Surrogate-model predictions

| Compound | Method | Remark | Interfacial work of separation [J m-2] |
|---|---|---|---|
| cubic ZnSe(100) covered by bcc Cs(100) | ML-r²SCAN+rVV10 | this method failed a lab check: work of separation | 0.87 |
| cubic KCl(100) covered by cubic PtAl(100) | ML-r²SCAN+rVV10 | this method failed a lab check: work of separation | 0.39 |